ML-r²SCAN+rVV10 shifted to the HSE06 gap gives C12H11Cl2MgFO3 (space group P-1) a birefringence Δn at long wavelengths of 0.26.
ML-r²SCAN+rVV10 shifted to the HSE06 gap predicts that K2SnTe4 (space group Pnma) has a birefringence Δn at long wavelengths of 0.7.
ML-r²SCAN shifted to the HSE06 gap predicts that Ra2MgAmO6 (space group I4/mmm) has a birefringence Δn at long wavelengths of 0.09.
ML-r²SCAN+rVV10 shifted to the HSE06 gap predicts that Lu6PtI10 (space group P-1) has a birefringence Δn at long wavelengths of 0.13.
ML-r²SCAN shifted to the HSE06 gap gives Nb4Co5As5 (space group I-4) a birefringence Δn at long wavelengths of 0.015.
ML-r²SCAN+U shifted to the HSE06 gap gives Mn3IrO8 (space group P63mc) a birefringence Δn at long wavelengths of 0.22.
ML-r²SCAN shifted to the HSE06 gap gives LaSc7Ag8S16 (space group P3) a birefringence Δn at long wavelengths of 0.04.
ML-r²SCAN+U shifted to the HSE06 gap gives LaY3Cr4O12 (space group Pm) a birefringence Δn at long wavelengths of 0.024.
ML-r²SCAN+rVV10 shifted to the HSE06 gap predicts that C46H26Li6 (space group P-1) has a birefringence Δn at long wavelengths of 0.5.
ML-r²SCAN shifted to the HSE06 gap predicts that La6In11TaO28 (space group C2) has a birefringence Δn at long wavelengths of 0.018.
ML-r²SCAN+rVV10 shifted to the HSE06 gap gives BaGeS3 (space group C2/c) a birefringence Δn at long wavelengths of 0.11.
ML-r²SCAN+rVV10 shifted to the HSE06 gap predicts that PdSnF4 (space group P4/nmm) has a birefringence Δn at long wavelengths of 0.15.
ML-r²SCAN+rVV10 shifted to the HSE06 gap gives Na3Ca3CoSb4 (space group P63mc) a birefringence Δn at long wavelengths of 0.20.
ML-r²SCAN shifted to the HSE06 gap with spin–orbit coupling predicts that TlAgCu2I4 (space group I222) has a birefringence Δn at long wavelengths of 0.07.
ML-r²SCAN shifted to the HSE06 gap predicts that CsAgPuTe3 (space group Cmcm) has a birefringence Δn at long wavelengths of 0.8.
ML-r²SCAN+rVV10 shifted to the HSE06 gap predicts that C4H8Br2MgN8 (space group P21/c) has a birefringence Δn at long wavelengths of 0.20.
ML-r²SCAN+rVV10 shifted to the HSE06 gap predicts that C6H8HgCl2N2 (space group P-1) has a birefringence Δn at long wavelengths of 0.24.
ML-r²SCAN+rVV10 shifted to the HSE06 gap predicts that TiRe6Cl14 (space group Cmce) has a birefringence Δn at long wavelengths of 0.05.
ML-r²SCAN shifted to the HSE06 gap with spin–orbit coupling gives Rb2Sr2UO6 (space group C2/m) a birefringence Δn at long wavelengths of 0.08.
ML-r²SCAN+U+rVV10 shifted to the HSE06 gap predicts that PdCrF5 (space group C2/c) has a birefringence Δn at long wavelengths of 0.3.
ML-r²SCAN+U shifted to the HSE06 gap gives K2MgNiF6 (space group P4/mmm) a birefringence Δn at long wavelengths of 0.0024.
ML-r²SCAN shifted to the HSE06 gap gives triclinic K2Mo4O13 a birefringence Δn at long wavelengths of 0.08.
ML-r²SCAN shifted to the HSE06 gap predicts that melilite-type Sr2ZnGe2OS6 has a birefringence Δn at long wavelengths of 0.08.
ML-r²SCAN shifted to the HSE06 gap gives BaSnTiO5 (space group C2/c) a birefringence Δn at long wavelengths of 0.06.
ML-r²SCAN+rVV10 shifted to the HSE06 gap predicts that CsRbSr17Ta10VS45 (space group P-1) has a birefringence Δn at long wavelengths of 0.07.
ML-r²SCAN shifted to the HSE06 gap gives AuGaS2 (space group R-3m) a birefringence Δn at long wavelengths of 0.3.
ML-r²SCAN+rVV10 shifted to the HSE06 gap gives C8H8HgN4S2 (space group Fdd2) a birefringence Δn at long wavelengths of 0.22.
ML-r²SCAN shifted to the HSE06 gap gives K4Sn2Os3O3F21 (space group P2/m) a birefringence Δn at long wavelengths of 0.16.
ML-r²SCAN shifted to the HSE06 gap predicts that HgZnP2O7 (space group P-6m2) has a birefringence Δn at long wavelengths of 0.06.
ML-r²SCAN+rVV10 shifted to the HSE06 gap gives C10Li6CoN6NaO8 (space group P-1) a birefringence Δn at long wavelengths of 0.26.
ML-r²SCAN shifted to the HSE06 gap gives BaRhOF5 (space group Pbcm) a birefringence Δn at long wavelengths of 0.3.
ML-r²SCAN shifted to the HSE06 gap gives KScV2O7 (space group P21/c) a birefringence Δn at long wavelengths of 0.06.